{"formula": "Ni₂AsSeO₅", "sg": "R3m", "xc": "ML-HSE06, on the structure from r2SCAN+rVV10", "electronic permittivity in HSE06": 4.02}
{"formula": "CuSiO₃(010) slab", "sg": "Pbca", "xc": "ML-r2SCAN+rVV10", "surface energy [J/m²]": 0.53}
{"formula": "melt-quenched amorphous FeMoP (atomic ratio Fe:Mo:P = 76:21:3)", "xc": "ML-r2SCAN meta-GGA", "remark": "a learned potential made the glass; the modulus is about 15% above a fully relaxed glass's", "Young's modulus [GPa]": 151}
{"formula": "BaAs₂", "sg": "P2₁/c", "xc": "ML-r2SCAN+rVV10", "mean electron effective mass [electron masses]": 0.50}
{"formula": "MgP₂", "sg": "P4₁2₁2", "case": "Si dopant on a P site, in the growth that favours it most", "xc": "ML-r2SCAN with HSE06 band edges", "remark": "further charges may be stable", "formation energy with Fermi level in mid gap [eV]": 1.87}
{"formula": "SrTi0.25Ge0.75O3/SrZrO3 on SrTiO3(001)", "xc": "an ML model of a dielectric-dependent hybrid + SOC", "remark": "this method failed a lab check", "hole barrier from the first layer into the second [eV]": 0.55}
{"formula": "a-SiO₂/a-HfO₂ (oxide layer: 75% Ba + 25% Ca)", "xc": "ML-r2SCAN meta-GGA", "remark": "a learned potential made the glass; this method failed a lab check; the HfO2 is largely crystalline", "threshold shift [V]": -1.278}
{"formula": "SbO(PO₄)", "sg": "Fddd", "case": "(102) facet", "xc": "ML-r2SCAN meta-GGA", "surface energy [J/m²]": 1.10}
{"formula": "CaAg on diamond(111)", "xc": "ML-r2SCAN with HSE06 band edges", "remark": "this method failed a lab check", "electron barrier [eV]": 4.05}
{"formula": "amorphous Sc26As25Te49", "xc": "ML-r2SCAN+D3", "remark": "a learned potential made the glass", "predicted gap without tail states [eV]": 1.44}
{"formula": "HfS₂", "sg": "Fd3̄m", "case": "H in an interstitial position", "xc": "ML-r2SCAN with HSE06 band edges", "remark": "further charges may be stable", "transition level above valence band (+1/0) [eV]": 1.41}
{"formula": "ML antimonene contacted by Cu(110)", "xc": "ML-r2SCAN+rVV10 with HSE06 band edges", "remark": "this method failed a lab check", "electron barrier [eV]": 0.67}
{"formula": "Ca₃Ac₄Mg₆Ga₈N₁₈", "sg": "P4̄2₁m", "xc": "ML-r2SCAN meta-GGA", "static dielectric constant": 21.3}
{"formula": "LaVO₄", "sg": "I4₁/amd", "case": "H in an interstitial position", "xc": "ML-HSE06 hybrid DFT", "remark": "further charges may be stable", "transition level above valence band (+1/0) [eV]": 3.29}
{"formula": "Sr₂Pd₇In₁₂", "sg": "R3̄m", "xc": "ML-r2SCAN meta-GGA", "resistivity at 300 K [μΩ cm]": 25.7}
{"formula": "Cs₁₆Mg₂₁Be₃S₃₂", "sg": "Ibam", "xc": "ML-GW (G0W0 from r2SCAN)", "predicted band gap [eV]": 4.96}
{"formula": "KTlAt₄", "sg": "P2₁2₁2₁", "xc": "ML-r2SCAN+rVV10", "formation energy [eV per atom]": -0.67}
{"formula": "K₂La₅Bi₃C₆S₃(011) slab", "sg": "P2/c", "xc": "ML-r2SCAN meta-GGA", "adsorption energy of NH2 by r2SCAN [eV]": -0.55}
{"formula": "glassy GeSbS (atomic ratio Ge:Sb:S = 16:18:66)", "xc": "ML-r2SCAN with HSE06's shift", "remark": "a learned potential made the glass; this method failed a lab check", "predicted Tauc gap [eV]": 2.27}
{"formula": "Mg4U4Ag3Pd", "sg": "C2/m", "xc": "ML-r2SCAN meta-GGA", "predicted band gap [eV]": 0.00}
{"formula": "BaRuGe3", "sg": "I4mm", "xc": "ML-r2SCAN meta-GGA", "formation energy [eV per atom]": -0.39}
{"formula": "TlIn₃Te₄", "sg": "I422", "xc": "ML-r2SCAN meta-GGA", "shear modulus [GPa]": 13.0}
{"formula": "In0.75Al0.25As0.75Sb0.25/Al0.6875Ga0.3125Sb on InAs0.75Sb0.25(001)", "xc": "ML-HSE06 + SOC", "remark": "this method failed a lab check", "electron barrier from the first layer into the second [eV]": 1.05}
{"formula": "Pnma PtGe(101) on Ia-3 Lu2O3(110)", "xc": "ML-r2SCAN+rVV10", "remark": "this method failed a lab check", "work of separation [J/m²]": 1.31}